Estimates, from a fitted model

# ML-estimated average volume per atom [Å³]; ML-estimated formation enthalpy [eV/atom]; ML-estimated polycrystalline Young's modulus [GPa]
Mn3V 12.49 -0.17 199
P-62m ZrSiCo 14.78 -0.88 254
Hf2Zn5B2PdO14 10.79 -2.35 160
H3C2IBr2O2 18.23 -0.40 13.3
EuIr 22.3 -0.49 89
Ce10Si8S3 24.0 -1.22 114
In3Rh4Pb13 24.6 -0.15 60
P4/nmm La(ZnSn)2 23.4 -0.50 71
Te3Sn15O14 20.9 -1.28 54
Ho6Nb49N8 17.08 -0.38 168
P21/c CsAlAg2S3 25.4 -0.93 29.9
AsH7Si4S2O2 15.92 -0.64 20.9
Na2LaNiO4 12.54 -2.20 123
Se2BrO 25.6 -0.28 19.5
Sb5H2S4 23.0 -0.13 29.0
NH4CdF6PO5 11.27 -1.59 24.9
Na3Fe7P6O27 11.78 -2.22 125
SrGa1.8Al0.2As2 24.0 -0.78 84
Eu2Se5O13 14.89 -1.62 55
Cd11Ir2 20.6 -0.06 87
C3AuF6 14.38 -1.20 10.4
P6_3/mmc Ni0.8Cu0.2 11.06 -0.03 202
Sb9TeH8 21.5 0.08 27.5
Pt2BrN 18.46 0.14 74
NdN2Cu2 13.02 -0.56 148
NdSeGe2 22.6 -1.02 97
SiMnRbF7 14.04 -3.31 55
SnRu2Ti5Cl6O5 18.17 -2.06 72
BaVMg0.1Zn0.9P2O9 12.79 -2.69 105
Pna2_1 Te2AgFeO6 14.34 -1.14 68
AlAgP2O7 11.49 -2.47 130
AlCuLiNi 12.10 -0.31 127